{"formula": "P63/mmc LiO(10-12) on R3c ZnSnO3(11-20)", "xc": "ML-r²SCAN+rVV10 with HSE06 band edges", "valence offset (film less substrate) [eV]": 0.86}
{"formula": "La2O2(SeO3)", "sg": "No. 7", "case": "V(O)", "xc": "ML-DD-RSH-CAM", "remark": "further charges may be stable", "transition level above valence band (0/-1) [eV]": 5.00}
{"formula": "interface between lanthanum dicarbide and F-terminated diamond (100)", "xc": "ML-r2SCAN", "interface energy [J/m²]": -2.94}
{"formula": "NaBa2N", "sg": "No. 160", "case": "V(N)[0], N-rich conditions", "xc": "ML-r2SCAN", "formation energy [eV]": 1.75}
{"formula": "Ni2RhP", "sg": "No. 63", "xc": "ML-r2SCAN", "plasma frequency [eV]": 3.93}
{"formula": "Li3Mg4AlGa3AgTe12", "sg": "No. 2", "xc": "ML-r²SCAN+rVV10 and PBEsol+U", "static dielectric constant": 9.4}
{"formula": "V3Sc2Al", "sg": "No. 99", "xc": "ML-r2SCAN", "plasma frequency [eV]": 2.11}
{"formula": "Al0.8125Ga0.1875As/In0.25Ga0.75As0.4375P0.5625 heterojunction on a (110) GaAs substrate", "xc": "ML-HSE06 + SOC", "remark": "this method failed a lab check", "electron barrier from the first layer into the second [eV]": -0.14}